According to ML-HSE06 hybrid DFT, a Ga_Ti center in K2TiO3 (space group Cmcm) (remark: further charges may be stable) has a donor level (+/0) above Ev of 1.01 eV. According to ML-r2SCAN+rVV10 with HSE06 band edges, Al on Zn's site in Zn4Te3Se (space group P-43m) (remark: further charges may be stable) has a donor level (+/0) above Ev of 2.07 eV. According to ML-HSE06 hybrid DFT, a H_i center in SrBi2Ta2O9 (space group Cmc21) (remark: further charges may be stable) has a donor level (+/0) above Ev of 3.77 eV. According to ML-HSE06 hybrid DFT, a F_Se center in Ag3PSe4 (space group Pmn21) (remark: further charges may be stable) has a donor level (+/0) above Ev of 1.11 eV. At the ML-r2SCAN with HSE06 band edges level, interstitial Sr in SrAs2O4 (space group Pbcn) (remark: further charges may be stable) shows a donor level (+/0) above Ev of 3.07 eV. According to ML-HSE06 hybrid DFT, interstitial H in MoO3 (space group Pna21) (remark: further charges may be stable) has a donor level (+/0) above Ev of 2.95 eV. At the ML-r2SCAN+rVV10 with HSE06 band edges level, an I_O center in Ag2InSbO6 (space group P1) (remark: further charges may be stable) shows a donor level (+/0) above Ev of 1.20 eV. According to ML-r2SCAN+rVV10 with HSE06 band edges, a V_S center in Cs2Zn3Te2S2 (space group Ima2) (remark: further charges may be stable) has a donor level (+/0) above Ev of 1.08 eV. According to ML-r2SCAN with HSE06 band edges, a P_La center in Ba3LaInP4 (space group P42/nmc) (remark: further charges may be stable) has a donor level (+/0) above Ev of 0.62 eV. According to ML-DD-RSH-CAM, a V_C center in Au5C3N (space group P63mc) (remark: further charges may be stable) has a donor level (+/0) above Ev of 0.34 eV. According to ML-DD-RSH-CAM, a V_O center in Y2Te5O13 (space group P-1) (remark: further charges may be stable) has a donor level (+/0) above Ev of 2.92 eV. According to ML-HSE06 hybrid DFT, F vacancy in Ba3NF3 (space group P21/m) (remark: further charges may be stable) has a donor level (+/0) above Ev of 1.37 eV. According to ML-r2SCAN with HSE06 band edges, a V_Mo center in BaMoN3 (space group P1) (remark: further charges may be stable) has a donor level (+/0) above Ev of 1.25 eV. According to ML-r2SCAN with HSE06 band edges, a V_O center in SrTiO3 (space group C2/c) (remark: further charges may be stable) has a donor level (+/0) above Ev of 4.03 eV. At the ML-DD-RSH-CAM level, a V_Te center in BaMnTe2O7 (space group Ama2) (remark: further charges may be stable) shows a donor level (+/0) above Ev of 1.65 eV. At the ML-r2SCAN with HSE06 band edges level, a Se_i center in olivine-type Mg2GeSe4 (remark: further charges may be stable) shows a donor level (+/0) above Ev of 0.55 eV. At the ML-r2SCAN with HSE06 band edges level, a Si_Ga center in Ga2Se3 (space group Cc) (remark: further charges may be stable) shows a donor level (+/0) above Ev of 1.74 eV. At the ML-HSE06 hybrid DFT level, a Se_i center in Sr5Se4S (space group R3m) (remark: further charges may be stable) shows a donor level (+/0) above Ev of 0.33 eV. At the ML-r2SCAN with HSE06 band edges level, a V_Ti center in ThTiO4 (space group P-1) (remark: further charges may be stable) shows a donor level (+/0) above Ev of 1.41 eV. According to ML-DD-RSH-CAM, a Cr_Zn center in NaZnPO4 (space group P21/c) (remark: further charges may be stable) has a donor level (+/0) above Ev of 4.77 eV. At the ML-HSE06 hybrid DFT level, a Ba_Ca center in Ca2SiO4 (space group P21/c) (remark: further charges may be stable) shows a donor level (+/0) above Ev of 1.01 eV. At the ML-HSE06 hybrid DFT level, Cl on Se's site in P4Se3 (space group R3m) (remark: further charges may be stable) shows a donor level (+/0) above Ev of 1.14 eV. At the ML-r2SCAN with HSE06 band edges level, a Li_i center in Na2LiAlH6 (space group R-3m) (remark: further charges may be stable) shows a donor level (+/0) above Ev of 3.70 eV. According to ML-r2SCAN+rVV10 with HSE06 band edges, an Au_i center in Au2O(MoO3)2 (space group Pba2) (remark: further charges may be stable) has a donor level (+/0) above Ev of 1.64 eV.